Q: What does ML-r²SCAN give for the (0001) surface of CoHf3S6 (P6322)?
A: The ΔE_C* (r2SCAN) is 3.7 eV.

Task: estimate the ML-r2SCAN with HSE06 band edges result for hydrogen on the magnesium site in orthorhombic Ca7H7Mg10N9 (#59) (at the allowed chemical potentials that minimize its formation energy) (remark: further charges may be stable).
Answer: formation energy for E_F in the middle of the band gap 1.7 eV

Q: What does ML-r2SCAN+D3 give for amorphous Si7As89Te4 (remark: a learned potential made the glass)?
A: The formation energy is 0.0 eV atom⁻¹.

Task: estimate the ML model of a learned potential result for amorphous Al36Mg30Ta20Si14 oxide.
Answer: mass density (ρ) 4.2 g/cm3

Q: What does ML-HSE06 give for CsPa(PO4)2 (P-3)?
A: The predicted band gap E_g is 4.6 eV.

Task: estimate the ML-HSE06 with spin–orbit coupling result for In0.25Ga0.75Sb/In0.4375Al0.5625As on InP(001) (remark: this method failed a lab check).
Answer: conduction band step from In0.25Ga0.75Sb to In0.4375Al0.5625As -0.1 eV

Q: What does ML-r2SCAN with hybrid band edges give for a-Sr0.8Ge0.2O1.2 in contact with GaSb (remark: a learned potential made the glass; this method failed a lab check)?
A: The conduction band step from GaSb to Sr0.8Ge0.2O1.2 is 1.6 eV.

Task: estimate the ML-HSE06 result for monoclinic GeInS3 (100) (#12) (from the bulk band edges).
Answer: IP 6.2 eV

Q: What does ML-r2SCAN+rVV10 give for amorphous Si32.7B9.8O12.1N45.4 (remark: a learned potential made the glass)?
A: The formation energy is -1.3 eV atom⁻¹.

Q: What does ML-r²SCAN give for tetragonal Ag5GeSb4 (#139)?
A: The Drude plasma frequency is 6.9 eV.

Q: What does ML-r²SCAN give for tetragonal C3Ca2V2 (#139)?
A: The B_0 is 104 GPa.

Task: estimate the ML-r²SCAN result for the (010) surface of AuZn2Sn (Cm).
Answer: work function 4.4 eV